According to ML-r2SCAN+rVV10, ScB₂ (10−11) with a K (110) overlayer (remark: this method failed a lab check) has a work of separation W_sep of 0.82 J/m².
According to ML-r2SCAN+rVV10, Sc₂O₃ (110) with an Al (111) overlayer (remark: this method failed a lab check) has a work of separation W_sep of 1.09 J/m².
According to ML-r2SCAN+rVV10, Sr-terminated SrHfO₃ (010) with an Au (111) overlayer (remark: this method failed a lab check) has a work of separation W_sep of 0.79 J/m².
According to ML-r2SCAN+rVV10, Y₂O₃ (110) with a Cr (110) overlayer (remark: this method failed a lab check) has a work of separation W_sep of 1.62 J/m².